Estimates for ideal, clean interfaces

tetragonal CaZnF4(112)/trigonal HfS2(0001) stack by estimated r2SCAN+rVV10 => work of separation 0.29 J/m²
tetragonal BaTiO3(110)/cubic C(111) stack by estimated r2SCAN+rVV10 => work of separation 1.92 J/m²
cubic AlSb(100)/cubic SrS(100) stack by estimated r2SCAN+rVV10 => work of separation 0.77 J/m²
Fm-3m NiSi2(111) on R-3m Ge4As2Te7(0001) by estimated r2SCAN+rVV10 (remark: this method failed a lab check: work of separation) => work of separation 0.54 J/m²
cubic PtIn2(111)/orthorhombic Ga(001) stack by estimated r2SCAN+rVV10 => work of separation 1.59 J/m²
tetragonal HfH2(112)/cubic RuGe(100) stack by estimated r2SCAN+rVV10 (remark: this method failed a lab check: work of separation) => work of separation 3.42 J/m²
P63/mmc Pt2B(0001) on Fd-3m Si(111) by estimated r2SCAN+rVV10 (remark: this method failed a lab check: work of separation) => work of separation 3.52 J/m²
tetragonal Ta5Ge3(110)/cubic TbZn(100) stack by estimated r2SCAN+rVV10 => work of separation 3.55 J/m²
rhombohedral NiS(11-20)/cubic Ag(111) stack by estimated r2SCAN+rVV10 => work of separation 1.43 J/m²
Pm-3m NbIr3(110) on F-43m AlP(110) by estimated r2SCAN+rVV10 (remark: this method failed a lab check: work of separation) => work of separation 3.91 J/m²
AgMg(110) deposited on ZnAl2O4(001) by estimated r2SCAN+rVV10 (remark: this method failed a lab check: a work of adhesion's change between two substrates) => work of separation 1.35 J/m²
cubic ZnTe(111)A/cubic GaSb(111)B stack by estimated r2SCAN+rVV10 => work of separation 1.62 J/m²
hexagonal Cr2AlC(10-10)/orthorhombic Cu2SnTe3(010) stack by estimated r2SCAN+rVV10 => work of separation 1.16 J/m²
hexagonal LiPd(10-10)/cubic LaH2(111) stack by estimated r2SCAN+rVV10 => work of separation 2.46 J/m²
Ce(001) deposited on Nb2O5(111) by estimated r2SCAN+rVV10 (remark: this method failed a lab check: a work of adhesion's change between two substrates) => work of separation 2.64 J/m²
cubic HoAs(100)/tetragonal NbP(001) stack by estimated r2SCAN+rVV10 => work of separation 2.49 J/m²
cubic Cu3Au(111)/cubic Cr3Si(111) stack by estimated r2SCAN+rVV10 => work of separation 3.49 J/m²
P4/mmm TaRu(101) on P-6m2 ZrTe(11-20) by estimated r2SCAN+rVV10 => work of separation 2.39 J/m²
P63/mcm Zr5Si3(10-10) on P6/mmm ZrB2(0001) by estimated r2SCAN+rVV10 => work of separation 5.14 J/m²
cubic TiW(110) [bcc (110)]/tetragonal SnO2(110) stack by estimated r2SCAN+rVV10 (remark: this method failed a lab check: work of separation) => work of separation 3.09 J/m²
TaN(10-10) [P-62m]/tetragonal CuAlS2(101) stack by estimated r2SCAN+rVV10 (remark: this method failed a lab check: work of separation) => work of separation 2.24 J/m²
orthorhombic NbB(010)/cubic HfN(100) stack by estimated r2SCAN+rVV10 => work of separation 5.53 J/m²
R3m MoS2(0001) on Fm-3m NaI(100) by estimated r2SCAN+rVV10 => work of separation 0.22 J/m²
TiO2(101) [I4_1/amd]/monoclinic Ba2TiO4(10-1) stack by estimated r2SCAN+rVV10 => work of separation 1.37 J/m²
hexagonal Ti5Si3(0001)/cubic Ta(110) stack by estimated r2SCAN+rVV10 => work of separation 4.25 J/m²
Pm-3m VRh3(100) on Pnma SrH2(100) by estimated r2SCAN+rVV10 (remark: this method failed a lab check: work of separation) => work of separation 2.16 J/m²
cubic NdCd(111)/rhombohedral Bi(0001) stack by estimated r2SCAN+rVV10 => work of separation 1.65 J/m²
hexagonal Be(0001)/trigonal CaCd2As2(10-11) stack by estimated r2SCAN+rVV10 (remark: this method failed a lab check: work of separation) => work of separation 0.9 J/m²
cubic Ag(111)/monoclinic ScTaO4(010) stack by estimated r2SCAN+rVV10 (remark: this method failed a lab check: work of separation) => work of separation 0.68 J/m²
tetragonal TaO2(100)/orthorhombic Pd2B(010) stack by estimated r2SCAN+rVV10 => work of separation 1.01 J/m²
La(001) deposited on WO3(010) by estimated r2SCAN+rVV10 (remark: this method failed a lab check: a work of adhesion's change between two substrates) => work of separation 3.28 J/m²
P-3m1 Ta2C(10-10) on P42/mnm NiF2(110) by estimated r2SCAN+rVV10 (remark: this method failed a lab check: work of separation) => work of separation 1.82 J/m²